Approximate values: calculated results with some random noise added.

The approximate r²SCAN+rVV10 with HSE06 band edges result for the conduction band offset (MoTe₂ relative to InSe) of a MoTe₂/InSe heterobilayer is 0.48 eV.
For GaAs/Al0.375Ga0.625As on GaAs0.375P0.625(001), the conduction band offset (Al₀.₃₇₅Ga₀.₆₂₅As relative to GaAs) at the approximate HSE06 with spin–orbit coupling level of theory is -0.04 eV.
If approximate HSE06 with spin–orbit coupling is used for Zn0.6875Cd0.3125S/MgS0.875Se0.125 on GaAs(001), the resulting valence band offset (Zn₀.₆₈₇₅Cd₀.₃₁₂₅S relative to MgS₀.₈₇₅Se₀.₁₂₅) is about 0.89 eV.
The value we adopt for the approximate HSE migration energy barrier Em parallel to the (0 0 1) plane of S migration by the interstitial mechanism in YOF (R-3m, rhombohedral, charge -2) (remark: In r2SCAN a form with the displaced host atom further from the guest, or the host further rearranged, lies up to 0.2 eV below the lowest compact form) is about 0.80 eV.
Within the approximate r²SCAN approximation, the segregation energy at the most favourable site for Zn in Pt at 650 K takes the value -0.4 eV.
The value we adopt for the approximate r²SCAN energy change on moving from the main interface site to an interstitial site in the bulk of germanium of the Ge/Si(001) heterojunction with Cl incorporated interstitially at the interface (1.69×10¹⁴/cm²) (remark: another sort of site lies lower) is 0.9 eV.
The entry for a pair made of F at the O position and Al at the Mg position in magnesium oxide (MgO) records the approximate HSE metastable trap depth Ec − Et (1+/0) as 0.12 eV.
The binding energy of the complex for neutral defects (positive if bound) that approximate HSE assigns to a pair made of the S vacancy and C at the S position in 2H-molybdenum disulfide (P6₃/mmc) is about 2.00 eV.
Approximate r²SCAN puts the highest saddle-point energy for solute jumps for migration of the B_Al–V_Al pair in aluminum arsenide (AlAs) (3- charge state) (remark: The lowest form's or the saddle's largest moves, in the smaller cell and then in HSE06, add up to over 0.8 Å, so HSE06's value is less sure) at about 2.86 eV.
Entry for a pair made of Zr at the Hf position and Ca at the Hf position in monoclinic hafnium oxide (P2₁/c) (remark: the host may rearrange around Ca_Hf–Zr_Hf(0)): approximate PBE0 trap level Et − Ev (0/2-) = about 1.73 eV.
Estimated trap level Et − Ev (2+/1+) for a pair made of the O vacancy and the Be vacancy in wurtzite beryllium oxide (approximate r²SCAN): 0.11 eV.
The segregation energy at the most favourable site for Cr in Ni at 650 K, according to approximate r²SCAN, is -0.2 eV.
According to approximate r²SCAN, the Ea for diffusion for migration of the Mn_Ti–V_Ti pair in hcp titanium equals 4.04 eV.
The short answer is that the approximate PBE0 binding energy of the complex for (C_O-Mg_Hf)²⁺ from C_O⁴⁺ + Mg_Hf²⁻ (positive if bound) for C on O's site next to Mg on Hf's site in HfZrO4 (Pc, an ordered alloy) (remark: the host may rearrange around C_O(+4)) is about 3.0 eV.
Checked the approximate r²SCAN (Ansatz, unrelaxed) energy change on segregation from the bulk for the boron dopant occupying silicon site 4 (surrounded by 3 Ti, 1 Ge and 2 Si) in the film of an a-Ti₀.₅₀(Si,Ge)0.50-on-Si₀.₅Ge₀.₅ contact (wide sample 9) and got -0.26 eV.
